Machine-learning estimates, not calculations

According to surrogate HSE, a Mn interstitial defect next to N incorporated on the O sublattice in monoclinic hafnium(IV) oxide [P2₁/c] (remark: shallow levels aren't counted) has an acceptor ionization energy (-/0) of 4.09 eV.